Machine-learning estimates, not calculations

When Ta occupying one Si site directly beside Si at an interstitial site in sinoite (Si2N2O) is calculated with ML-HSE06, the pair binding energy at total charge +3 is -1.2 eV.